These calculated values have been blurred a little, so none is exact

| Compound | Space group | System | Theory | Remark | Energy barrier for three-dimensional migration [eV] |
|---|---|---|---|---|---|
| GaSb | F-43m | Ca migration by the vacancy mechanism, zinc-blende, on Ga's site, paired with a vacancy of Ga, charge -4 | approximate DFT-HSE06 | The guest and the vacancy have formal charges of one sign, so they may repel, and be kept together only by the definition | 1.35 |